These calculated values have been blurred a little, so none is exact

| crystal | symmetry | case | theory | result |
|---|---|---|---|---|
| cubic BN | - | H at an interstitial site adjacent to Si at a site normally held by B | approximate HSE06 | binding energy for all-neutral constituents 3.97 eV |
| diamond-cubic Ge | Fd-3m | Ga on Ge's site next to interstitial O | approximate HSE06 | association energy for Ga_Ge(-1) + O_i(0) → Ga_Ge–O_i(-1) 0.35 eV |